Estimated by a model fitted to DFT

estimated r2SCAN+rVV10 run on Pm-3m BaMoO3(100) on I4/mmm VNi3(001) finished: work per unit area to separate the interface into two free surfaces = 3.22 J/m²
estimated r2SCAN+rVV10 run on cubic ZrRu(110)/monoclinic In2Ge2O7(110) (remark: this method failed a lab check: work of separation) finished: work per unit area to separate the interface into two free surfaces = 2.85 J/m²
estimated r2SCAN+rVV10 run on cubic HfRu(110)/cubic Cu3Au(111) finished: work per unit area to separate the interface into two free surfaces = 3.78 J/m²
estimated r2SCAN+rVV10 run on tetragonal FeGa3(001)/tetragonal SnO(001) finished: work per unit area to separate the interface into two free surfaces = 0.47 J/m²
estimated r2SCAN+rVV10 run on AlB2-type YbSi2(10-11)/rhombohedral RbDyO2(10-11) (remark: this method failed a lab check: work of separation) finished: work per unit area to separate the interface into two free surfaces = 0.79 J/m²
estimated r2SCAN+rVV10 run on Pnma ZrGe(001) on P4/mbm YB4(100) finished: work per unit area to separate the interface into two free surfaces = 2.88 J/m²
estimated r2SCAN+rVV10 run on tetragonal Mn2Au(001)/β-Mn-type Mo3Al2C(110) finished: work per unit area to separate the interface into two free surfaces = 3.88 J/m²
estimated r2SCAN+rVV10 run on Pm-3m SrMg(110) on Pm-3m FeNi3(110) finished: work per unit area to separate the interface into two free surfaces = 2.65 J/m²
estimated r2SCAN+rVV10 run on I23 Bi12GeO20(100) on R-3c GaF3(01-12) finished: work per unit area to separate the interface into two free surfaces = 1.17 J/m²
estimated r2SCAN+rVV10 run on cubic LaS(100)/cubic RbH(110) (remark: this method failed a lab check: work of separation) finished: work per unit area to separate the interface into two free surfaces = 0.54 J/m²
estimated r2SCAN+rVV10 run on Im-3m Na(100) on Pnma Sb2Se3(101) (remark: this method failed a lab check: work of separation) finished: work per unit area to separate the interface into two free surfaces = 0.91 J/m²
estimated r2SCAN+rVV10 run on TiAl(101)/Al-ended 211 MAX-type Ti2AlC(0001) (remark: this method has passed no lab check, and failed one on pairs that react) finished: reversible work per unit area to separate the interface into two free surfaces = 3.08 J/m²
estimated r2SCAN+rVV10 run on cubic ScAs(100)/monoclinic ZrSe3(001) (remark: this method failed a lab check: work of separation) finished: work per unit area to separate the interface into two free surfaces = 0.36 J/m²
estimated r2SCAN+rVV10 run on I-4 Ni3P(100) on P212121 BeO2H2(001) (remark: this method failed a lab check: work of separation) finished: work per unit area to separate the interface into two free surfaces = 0.79 J/m²
estimated r2SCAN+rVV10 run on orthorhombic BaTiO3(100)/trigonal BaSb2O6(11-20) finished: work per unit area to separate the interface into two free surfaces = 1.1 J/m²
estimated r2SCAN+rVV10 run on Ag(001) on TiAl-ended Ti3AlN(111) (antiperovskite structure) (remark: this method has passed no lab check, and failed one on pairs that react) finished: reversible work per unit area to separate the interface into two free surfaces = 2.76 J/m²
estimated r2SCAN+rVV10 run on tetragonal Nb4O5(201)/cubic BeS(111)B (remark: this method failed a lab check: work of separation) finished: work per unit area to separate the interface into two free surfaces = 1.84 J/m²
estimated r2SCAN+rVV10 run on hexagonal MgB2(10-10)/cubic NaCl(100) (remark: this method failed a lab check: work of separation) finished: work per unit area to separate the interface into two free surfaces = 0.56 J/m²
estimated r2SCAN+rVV10 run on cubic RhSi(110)/bcc Cr(110) finished: work per unit area to separate the interface into two free surfaces = 3.75 J/m²
estimated r2SCAN+rVV10 run on CuAu(101)/Ta-ended 211 MAX-type Ta2AlC(0001) (remark: this method has passed no lab check, and failed one on pairs that react) finished: reversible work per unit area to separate the interface into two free surfaces = 3.93 J/m²
estimated r2SCAN+rVV10 run on hexagonal Hf(0001)/B2 YAg(100) finished: work per unit area to separate the interface into two free surfaces = 2.76 J/m²
estimated r2SCAN+rVV10 run on B2 TbMg(111)/tetragonal Nb3Si2(110) finished: work per unit area to separate the interface into two free surfaces = 2.98 J/m²
estimated r2SCAN+rVV10 run on cubic K2SiF6(110)/spinel Mg2GeO4(110) finished: work per unit area to separate the interface into two free surfaces = 1.26 J/m²
estimated r2SCAN+rVV10 run on cubic CrN(100)/rhombohedral GeTe(11-20) finished: work per unit area to separate the interface into two free surfaces = 0.87 J/m²
estimated r2SCAN+rVV10 run on cubic CuI(111)B/cubic BaF2(111) finished: work per unit area to separate the interface into two free surfaces = 0.27 J/m²
estimated r2SCAN+rVV10 run on fcc Pt(110)/fcc Cu(110) finished: work per unit area to separate the interface into two free surfaces = 4.03 J/m²
estimated r2SCAN+rVV10 run on cubic TmAu(111)/tetragonal TaAs(001) finished: work per unit area to separate the interface into two free surfaces = 3.03 J/m²
estimated r2SCAN+rVV10 run on A15 Cr3Si(110)/orthorhombic ScSi(111) finished: work per unit area to separate the interface into two free surfaces = 4.14 J/m²
estimated r2SCAN+rVV10 run on hexagonal MnBi(10-10)/rhombohedral CuRhO2(01-12) (remark: this method failed a lab check: work of separation) finished: work per unit area to separate the interface into two free surfaces = 1.68 J/m²
estimated r2SCAN+rVV10 run on Nb(110)/orthorhombic perovskite-type LaInO3(010) (remark: this method failed a lab check: a work of adhesion's change between two substrates) finished: reversible work per unit area to separate the interface into two free surfaces = 3.38 J/m²
estimated r2SCAN+rVV10 run on fcc Al(100)/tetragonal Cu2ZnSnSe4(100) (remark: this method failed a lab check: work of separation) finished: work per unit area to separate the interface into two free surfaces = 1.38 J/m²
estimated r2SCAN+rVV10 run on orthorhombic BaB2Se6(001)/trigonal Si3N4(10-10) finished: work per unit area to separate the interface into two free surfaces = 0.84 J/m²